Machine-learning estimates, not calculations

According to ML-estimated r²SCAN+rVV10, tetragonal Cu2HgSiTe4 (110) covered by cubic NiMnSb (111) (remark: this method failed a lab check: work of separation) has a work per unit area to separate the interface into two free surfaces of 1.85 J m⁻².

According to ML-estimated r²SCAN+rVV10, B20 PdGa (100) covered by tetragonal molybdenum dioxide (100) has a work per unit area to separate the interface into two free surfaces of 0.99 J m⁻².

According to ML-estimated r²SCAN+rVV10, cubic LaZn (100) covered by tetragonal niobium phosphide (001) has a work per unit area to separate the interface into two free surfaces of 3.48 J m⁻².

According to ML-estimated r²SCAN+rVV10, Pm-3n W(100) on I41md NbAs(001) has a work per unit area to separate the interface into two free surfaces of 6.23 J m⁻².

At the ML-estimated r²SCAN+rVV10 level, A15 Nb3Au (100) covered by orthorhombic nickel germanide (011) shows a work per unit area to separate the interface into two free surfaces of 3.78 J m⁻².

According to ML-estimated r²SCAN+rVV10, Pmn21 WTe2(001) on P4/mmm CuAu(110) has a work per unit area to separate the interface into two free surfaces of 0.92 J m⁻².

According to ML-estimated r²SCAN+rVV10, monoclinic Nb2Se (001) covered by cubic trimolybdenum silicide (100) has a work per unit area to separate the interface into two free surfaces of 2.19 J m⁻².

According to ML-estimated r²SCAN+rVV10, face-centered cubic silver (110) covered by α-Al (110) has a work per unit area to separate the interface into two free surfaces of 2.34 J m⁻².

According to ML-estimated r²SCAN+rVV10, trigonal platinum diselenide (0001) covered by cubic TiIr3 (100) has a work per unit area to separate the interface into two free surfaces of 2.21 J m⁻².

At the ML-estimated r²SCAN+rVV10 level, copper (001) deposited on diniobium carbide (0001) (remark: this method has passed no lab check, and failed one on pairs that react) shows a reversible work per unit area to separate the interface into two free surfaces of 4.18 J m⁻².

According to ML-estimated r²SCAN+rVV10, hexagonal Hf5Ge3 (10-11) covered by orthorhombic platinum silicide (101) has a work per unit area to separate the interface into two free surfaces of 3.32 J m⁻².

According to ML-estimated r²SCAN+rVV10, orthorhombic calcium titanate (001) covered by L12 VIr3 (110) (remark: this method failed a lab check: work of separation) has a work per unit area to separate the interface into two free surfaces of 2.55 J m⁻².

At the ML-estimated r²SCAN+rVV10 level, tin (100) deposited on TiAl-ended Ti3AlC (001) (remark: this method has passed no lab check, and failed one on pairs that react) shows a reversible work per unit area to separate the interface into two free surfaces of 2.12 J m⁻².

At the ML-estimated r²SCAN+rVV10 level, rhombohedral LaCuO2 (11-20) covered by L21 Co2MnGe (110) (remark: this method failed a lab check: work of separation) shows a work per unit area to separate the interface into two free surfaces of 1.38 J m⁻².

At the ML-estimated r²SCAN+rVV10 level, F-43m InSb(110) on I4/mmm Na2HgO2(001) shows a work per unit area to separate the interface into two free surfaces of 0.2 J m⁻².

According to ML-estimated r²SCAN+rVV10, rhombohedral KTbS2 (0001) covered by CrB-type nickel monoboride (010) (remark: this method failed a lab check: work of separation) has a work per unit area to separate the interface into two free surfaces of 0.34 J m⁻².

According to ML-estimated r²SCAN+rVV10, Ni(001) on Co-ended CoSi(111) (FeSi structure) (remark: this method has passed no lab check, and failed one on pairs that react) has a reversible work per unit area to separate the interface into two free surfaces of 4.03 J m⁻².

At the ML-estimated r²SCAN+rVV10 level, tetragonal yttrium phosphate (100) covered by tetragonal tin (110) (remark: this method failed a lab check: work of separation) shows a work per unit area to separate the interface into two free surfaces of 0.48 J m⁻².

According to ML-estimated r²SCAN+rVV10, CuPd (110) deposited on B-ended yttrium diboride (0001) (remark: this method has passed no lab check, and failed one on pairs that react) has a reversible work per unit area to separate the interface into two free surfaces of 4.66 J m⁻².

According to ML-estimated r²SCAN+rVV10, CsCl-type PrHg (110) covered by cubic TiW (110) [bcc (110)] has a work per unit area to separate the interface into two free surfaces of 2.57 J m⁻².

According to ML-estimated r²SCAN+rVV10, L12 HfIr3 (111) covered by cubic ZrMo2 (111) has a work per unit area to separate the interface into two free surfaces of 5.84 J m⁻².

At the ML-estimated r²SCAN+rVV10 level, rhombohedral antimony triiodide (0001) covered by trigonal Ag2BaS2 (0001) shows a work per unit area to separate the interface into two free surfaces of 0.45 J m⁻².

At the ML-estimated r²SCAN+rVV10 level, P63/mmc Tc(0001) on Fd-3m Ge(111) (remark: this method failed a lab check: work of separation) shows a work per unit area to separate the interface into two free surfaces of 2.82 J m⁻².

At the ML-estimated r²SCAN+rVV10 level, hexagonal dihafnium sulfide (0001) covered by fcc copper (111) shows a work per unit area to separate the interface into two free surfaces of 3.94 J m⁻².

At the ML-estimated r²SCAN+rVV10 level, zinc (0001) deposited on sodium fluoride (110) (remark: this method failed a lab check: a work of adhesion's change between two substrates) shows a reversible work per unit area to separate the interface into two free surfaces of 0.53 J m⁻².

At the ML-estimated r²SCAN+rVV10 level, cubic cadmium fluoride (111) covered by trigonal samarium oxysulfide (0001) shows a work per unit area to separate the interface into two free surfaces of 1.6 J m⁻².

According to ML-estimated r²SCAN+rVV10, hexagonal niobium nitride (10-10) covered by orthorhombic scandium digermanide (010) has a work per unit area to separate the interface into two free surfaces of 2.26 J m⁻².

At the ML-estimated r²SCAN+rVV10 level, Fm-3m Au(100) on Fm-3m LaMg3(110) shows a work per unit area to separate the interface into two free surfaces of 3.14 J m⁻².

At the ML-estimated r²SCAN+rVV10 level, P-AuBr (001) covered by fcc copper (111) (remark: this method failed a lab check: work of separation) shows a work per unit area to separate the interface into two free surfaces of 0.46 J m⁻².

At the ML-estimated r²SCAN+rVV10 level, P-3m1 Ti2O(10-10) on 4H SiC(10-10) (remark: this method failed a lab check: work of separation) shows a work per unit area to separate the interface into two free surfaces of 4.85 J m⁻².

According to ML-estimated r²SCAN+rVV10, P-6m2 WN(10-10) on Fm-3m Ca(100) has a work per unit area to separate the interface into two free surfaces of 2.16 J m⁻².

According to ML-estimated r²SCAN+rVV10, Re(0001) on Si-ended Ti3SiC2(0001) (312 MAX structure) (remark: this method has passed no lab check, and failed one on pairs that react) has a reversible work per unit area to separate the interface into two free surfaces of 4.56 J m⁻².